Output of a DFT surrogate for known or invented materials

Task: estimate the ML model of the study of adsorption in HSE06+D4 (starting from r2SCAN+rVV10's structures) result for a (110) slab of orthorhombic Ir<sub>2</sub>TcIn<sub>5</sub>Zr<sub>3</sub> (Immm).
Answer: adsorption energy of C by HSE06+D4 1.9 eV

Q: What does an ML model of the study of adsorption in HSE06 (starting from r2SCAN's structures) give for a (01-18) slab of rhombohedral Co<sub>2</sub>La<sub>3</sub> (R-3c)?
A: The adsorption energy of H by HSE06 is -0.8 eV.

Task: estimate the ML-RPBE result for a (001) slab of orthorhombic Ta<sub>2</sub>In<sub>2</sub>O<sub>5</sub> (Cmcm).
Answer: adsorption energy of Cl by RPBE -0.7 eV

Task: estimate the ML model of the study of adsorption in HSE06 (starting from r2SCAN's structures) result for a (111) slab of cubic TeP (Fm-3m).
Answer: adsorption energy of OH by HSE06 0.3 eV